Estimates, from a fitted model

# ML-estimated volume per atom [Å³ per atom]; ML-estimated Debye temperature [K]
Na<sub>3</sub>Gd<sub>2</sub>V<sub>3</sub>O<sub>12</sub> (C2/c) is 13.81 382
Ba<sub>3</sub>GaN<sub>3</sub> is 22.6 244
CuS2O6F2 (P21/c) is 13.51 250
Al<sub>17</sub>H<sub>17</sub>Te<sub>2</sub> is 14.71 371
H<sub>7</sub>SClO<sub>10</sub> is 10.36 302
AsOF<sub>9</sub> is 14.70 174
C<sub>20</sub>H<sub>20</sub>AsF<sub>6</sub>O<sub>4</sub>Se<sub>12</sub> is 13.24 216
BaCeN<sub>2</sub> is 18.57 297
SrMgCu<sub>2</sub>Se<sub>2</sub>F<sub>2</sub> (P4mm) is 16.87 300
MoH<sub>4</sub>Br<sub>6</sub>O is 21.4 150
Ni<sub>3</sub>In<sub>2</sub>P<sub>4</sub>O<sub>16</sub> is 11.24 522
K<sub>2</sub>Zn<sub>3</sub>Se<sub>3.6</sub>S<sub>0.4</sub>O<sub>12</sub> is 15.86 271
CeSeTl is 28.2 178
GdRhO3 (Pnma) is 11.63 414
Ba<sub>2</sub>Li<sub>5</sub>Bi<sub>2</sub>SbO<sub>10</sub> is 13.63 324
Bi<sub>6</sub>N<sub>8</sub>O<sub>49</sub> is 16.33 183
Sn<sub>2</sub>As<sub>2</sub>S<sub>5</sub> is 23.4 219
ClH<sub>2</sub>I<sub>2</sub>N<sub>6</sub>Si (P2<sub>1</sub>) is 19.48 182
BaTiI<sub>6</sub>O<sub>18</sub> (P-1) is 15.53 247
Zr<sub>2</sub>SnF<sub>12</sub> is 13.38 381
Sr5Ge3O11 is 15.65 398
Ho<sub>6</sub>Zn<sub>6</sub>Se<sub>2</sub>S<sub>13</sub> is 22.1 278
OsIn<sub>2</sub> is 19.15 289
Sr<sub>2</sub>LiGeHO<sub>4</sub> is 13.83 359